{"formula": "BiSrO2Br", "sg": "Cmcm", "case": "hafnium dopant on a bismuth site", "xc": "ML-HSE", "remark": "further charges may be stable", "(+1/0) defect level above the top of the valence band [eV]": 3.4}
{"formula": "Zn3TeS2", "sg": "Cc", "case": "Al on Zn's site", "xc": "ML-HSE", "remark": "further charges may be stable", "(+1/0) defect level above the top of the valence band [eV]": 2.6}
{"formula": "SnGe2C3", "sg": "C2/m", "case": "boron dopant on a carbon site", "xc": "ML-r2SCAN with HSE06 band edges", "remark": "further charges may be stable", "(+1/0) defect level above the top of the valence band [eV]": 0.2}
{"formula": "MgAg2GeO4", "sg": "I-4", "case": "zinc dopant on a magnesium site", "xc": "ML-HSE", "remark": "further charges may be stable", "(+1/0) defect level above the top of the valence band [eV]": 0.2}
{"formula": "InVTe2O8", "sg": "P21/c", "case": "O vacancy", "xc": "ML-DD-RSH-CAM", "remark": "further charges may be stable", "(+1/0) defect level above the top of the valence band [eV]": 3.4}
{"formula": "Mg3MoN4", "sg": "Pmn21", "case": "Sc on Mg's site", "xc": "ML-r2SCAN with HSE06 band edges", "remark": "further charges may be stable", "(+1/0) defect level above the top of the valence band [eV]": 3.4}
{"formula": "Sn2(SO4)3", "sg": "P-1", "case": "Be on O's site", "xc": "ML-r2SCAN+rVV10 with HSE06 band edges", "remark": "further charges may be stable", "(+1/0) defect level above the top of the valence band [eV]": 2.1}
{"formula": "Bi3Sr4F17", "sg": "P1", "case": "strontium-on-fluorine antisite defect", "xc": "ML-DD-RSH-CAM", "remark": "further charges may be stable", "(+1/0) defect level above the top of the valence band [eV]": 5.8}
{"formula": "AlIn3N4", "sg": "Cm", "case": "carbon dopant on a nitrogen site", "xc": "ML-HSE", "remark": "further charges may be stable", "(+1/0) defect level above the top of the valence band [eV]": 0.5}
{"formula": "BaZrS3 (barium zirconium trisulfide)", "sg": "Pnma", "case": "bromine dopant on a sulfur site", "xc": "ML-HSE", "remark": "further charges may be stable", "(+1/0) defect level above the top of the valence band [eV]": 1.8}
{"formula": "Ta4Ba5O15", "sg": "P-3m1", "case": "tungsten dopant on a tantalum site", "xc": "ML-HSE", "remark": "further charges may be stable", "(+1/0) defect level above the top of the valence band [eV]": 3.8}
{"formula": "La2CuGaSe5", "sg": "Cmc21", "case": "Zn on Ga's site", "xc": "ML-r2SCAN+rVV10 with HSE06 band edges", "remark": "further charges may be stable", "(+1/0) defect level above the top of the valence band [eV]": 0.1}
{"formula": "Co2Ge3Te3", "sg": "R-3", "case": "F on Te's site", "xc": "ML-r2SCAN with HSE06 band edges", "remark": "further charges may be stable", "(+1/0) defect level above the top of the valence band [eV]": 0.7}
{"formula": "BaF2", "sg": "Fm-3m", "case": "interstitial H", "xc": "ML-r2SCAN with HSE06 band edges", "remark": "further charges may be stable", "(+1/0) defect level above the top of the valence band [eV]": 5.6}
{"formula": "Ca3(BO3)2 (tricalcium borate)", "sg": "R-3c", "case": "chlorine dopant on an oxygen site", "xc": "ML-HSE", "remark": "further charges may be stable", "(+1/0) defect level above the top of the valence band [eV]": 4.8}
{"formula": "SnMnCu2Se2S2", "sg": "Fmm2", "case": "indium dopant on a manganese site", "xc": "ML-r2SCAN with HSE06 band edges", "remark": "further charges may be stable", "(+1/0) defect level above the top of the valence band [eV]": 1.0}
{"formula": "BaSiPO4N", "sg": "P3_221", "case": "silicon self-interstitial", "xc": "ML-r2SCAN with HSE06 band edges", "remark": "further charges may be stable", "(+1/0) defect level above the top of the valence band [eV]": 3.9}
{"formula": "MgWO4 (magnesium wolframate)", "sg": "P2/c", "case": "nitrogen dopant on an oxygen site", "xc": "ML-HSE", "remark": "further charges may be stable", "(+1/0) defect level above the top of the valence band [eV]": 1.7}
{"formula": "Al2CdTe4", "sg": "I-4", "case": "indium dopant on a cadmium site", "xc": "ML-r2SCAN+rVV10 with HSE06 band edges", "remark": "further charges may be stable", "(+1/0) defect level above the top of the valence band [eV]": 1.9}
{"formula": "MgFrF3", "sg": "Aem2", "case": "holmium dopant on a magnesium site", "xc": "ML-DD-RSH-CAM", "remark": "further charges may be stable; 4f levels left out", "(+1/0) defect level above the top of the valence band [eV]": 8.9}
{"formula": "CdMgS2", "sg": "P3m1", "case": "sulfur-on-cadmium antisite defect", "xc": "ML-r2SCAN+rVV10 with HSE06 band edges", "remark": "further charges may be stable", "(+1/0) defect level above the top of the valence band [eV]": 0.9}
{"formula": "KGeMoAu3S6", "sg": "P-4", "case": "nitrogen dopant on a sulfur site", "xc": "ML-DD-RSH-CAM", "remark": "further charges may be stable", "(+1/0) defect level above the top of the valence band [eV]": 0.3}
{"formula": "C13H16O4S", "sg": "P2_1", "case": "chlorine dopant on an oxygen site", "xc": "ML-r2SCAN with HSE06 band edges", "remark": "further charges may be stable", "(+1/0) defect level above the top of the valence band [eV]": 1.5}
{"formula": "Hf3ZrO8", "sg": "I-42m", "case": "Nb on Hf's site", "xc": "ML-r2SCAN with HSE06 band edges", "remark": "further charges may be stable", "(+1/0) defect level above the top of the valence band [eV]": 4.0}
{"formula": "AuAgRa4O6", "sg": "Pnnm", "case": "gold self-interstitial", "xc": "ML-HSE", "remark": "further charges may be stable", "(+1/0) defect level above the top of the valence band [eV]": 2.0}
{"formula": "MgCO3 (magnesium carbonate)", "sg": "Cmcm", "case": "oxygen monovacancy", "xc": "ML-r2SCAN+rVV10 with HSE06 band edges", "remark": "further charges may be stable", "(+1/0) defect level above the top of the valence band [eV]": 2.5}
{"formula": "FeNa2AtO6", "sg": "P2_1/c", "case": "silicon dopant on an iron site", "xc": "ML-r2SCAN with HSE06 band edges", "remark": "further charges may be stable", "(+1/0) defect level above the top of the valence band [eV]": 1.5}
{"formula": "BaLa2PtO5", "sg": "P4/mbm", "case": "C on O's site", "xc": "ML-HSE", "remark": "further charges may be stable", "(+1/0) defect level above the top of the valence band [eV]": 1.5}
{"formula": "ZrInCuSe3", "sg": "Cmcm", "case": "tin dopant on an indium site", "xc": "ML-r2SCAN with HSE06 band edges", "remark": "further charges may be stable", "(+1/0) defect level above the top of the valence band [eV]": 0.8}
{"formula": "ZnMg3O4", "sg": "P4/mmm", "case": "aluminum dopant on a magnesium site", "xc": "ML-DD-RSH-CAM", "remark": "further charges may be stable", "(+1/0) defect level above the top of the valence band [eV]": 6.4}
{"formula": "W2Zn2SrBa3O12", "sg": "R3m", "case": "aluminum dopant on a zinc site", "xc": "ML-r2SCAN with HSE06 band edges", "remark": "further charges may be stable", "(+1/0) defect level above the top of the valence band [eV]": 3.9}
{"formula": "CdNa2O2", "sg": "I4/mmm", "case": "carbon dopant on an oxygen site", "xc": "ML-r2SCAN with HSE06 band edges", "remark": "further charges may be stable", "(+1/0) defect level above the top of the valence band [eV]": 1.7}